A fitted model's guesses for known or invented materials (not first-principles results).

| crystal | symmetry | theory | remark | result |
|---|---|---|---|---|
| KInMo<sub>2</sub>O<sub>8</sub> | No. 164 | ML-HSE | - | ε<sub>∞</sub> 2.78 |
| amorphous Si23Ga12S39Te26 | - | ML-HSE | a learned potential made the glass | predicted E<sub>g</sub> excluding tail states 2.24 eV |